Estimates, from a fitted model

Each compound, then its ML-estimated static dielectric constant
AgTa0.1Nb0.9O3, 205
CrNd<sub>2</sub>SbO<sub>7</sub>, 17.2
SrLa0.3B0.7GaO4 [I4/mmm], 11.8
Fe<sub>2.15</sub>Ti<sub>0.85</sub>O<sub>4</sub>, 18.6
MoMgNd<sub>2</sub>O<sub>6</sub>, 18.8
Co<sub>6</sub>Ta<sub>2</sub>Sr<sub>4</sub>Ge<sub>4</sub>O<sub>23</sub>, 14.4
Al<sub>2</sub>Ba<sub>3</sub>O<sub>6</sub>, 14.4
Na<sub>2</sub>Ir<sub>0.97</sub>Ru<sub>0.03</sub>O<sub>3</sub>, 12.9
ScN<sub>2</sub>, 17.5
GaYbO<sub>3</sub>, 17.9
Ca1.7Sr0.3SnO4, 13.2
MoMnTeO<sub>6</sub>, 14.4
CdK<sub>2</sub>H<sub>4</sub>Te<sub>2</sub>O<sub>10</sub>, 8.2
Bi<sub>2</sub>Ta<sub>2</sub>Nd<sub>2</sub>O<sub>11</sub>, 55
NiCa<sub>2</sub>Ge<sub>2</sub>O<sub>7</sub>, 13.1
Sr<sub>2</sub>Pt<sub>0.03</sub>Pd<sub>0.97</sub>TiO<sub>6</sub>, 37.6
MoSc<sub>6</sub>I<sub>2</sub>O<sub>11</sub>, 16.8
SrPbTeO<sub>6</sub>, 10.5
Al<sub>2</sub>Sr<sub>2</sub>SiO<sub>7</sub> [P2<sub>1</sub>], 8.7
Ba<sub>3</sub>Cl<sub>12</sub>Er<sub>2</sub>, 8.7
LaRbTe<sub>2</sub>O<sub>8</sub> [C2/m], 11.9
Eu<sub>2</sub>O<sub>2</sub>CN<sub>2</sub>, 12.0
P<sub>2</sub>Si<sub>2</sub>O, 9.3
CuCa<sub>2</sub>Si<sub>2</sub>O<sub>7</sub>, 9.4